Rough figures, taken from calculations and perturbed at random

approximate DFT-HSE06 predicts that a vacancy–hydrogen defect pair (Vac_O–H_i) in β-Ga2O3 (space group C2/m) has a binding energy (positive if they attract) (Fermi level at mid-gap) of -0.53 eV.
approximate DFT-HSE06 predicts that a germanium–oxygen defect pair (GeGa–ON) in wurtzite GaN (space group P63mc) has a binding energy (positive if they attract) (Fermi level at the valence band's top) of -0.8 eV.